# ML estimates (not simulated directly)

We ran ML-r2SCAN+rVV10 on amorphous La0.88In0.12O1.5 (remark: a learned potential made the glass) and found that its formation energy is -3.45 eV/atom.

When amorphous TiO2-WO3-SiO2-HfO2 (33 mol% WO3, 19 mol% SiO2 and 11 mol% HfO2, balance TiO2) is calculated with ML-r2SCAN+rVV10 (remark: a learned potential made the glass), the formation energy is -2.84 eV/atom.

When amorphous Co62P20Sn18 oxide is calculated with ML-r2SCAN+rVV10 (remark: a learned potential made the glass), the formation energy is -1.96 eV/atom.

We ran ML-r²SCAN on amorphous Fe31Co35P34 (remark: a learned potential made the glass) and found that its formation energy is -0.24 eV/atom.